formula & method & remark & reversible work per unit area to separate the interface into two free surfaces [J m-2] \\
\hline
interface between CuPd (110) and Ta$_2$C (0001) (anti-CdI2 type) & ML-r2SCAN+rVV10 & this method failed a lab check & 4.9 \\
interface between Ni (111) and GaPO$_4$ (01−12) (berlinite type) & ML-r2SCAN+rVV10 & this method failed a lab check & 1.1 \\
CuZn(110) on B-ended ZrB2(0001) (aluminium diboride structure) & ML-r2SCAN+rVV10 & this method failed a lab check & 3.8 \\
RuAl(110) on TaN-ended Ta2N(−12−11) (ε-Fe2N structure) & ML-r2SCAN+rVV10 & this method failed a lab check & 4.4 \\
interface between Ca (001) and SiC (110) (zinc blende structure) & ML-r2SCAN+rVV10 & this method failed a lab check & 2.2 \\
Pd(111) on Mo2C(110) (ζ-Fe2N structure) & ML-r2SCAN+rVV10 & this method failed a lab check & 4.2 \\
interface between Pt (111) and Pt$_2$Si (112) (ThH2 type) & ML-r2SCAN+rVV10 & this method failed a lab check & 3.5 \\
interface between CuPd (110) and RhSi (001) (FeSi type) & ML-r2SCAN+rVV10 & this method failed a lab check & 3.3 \\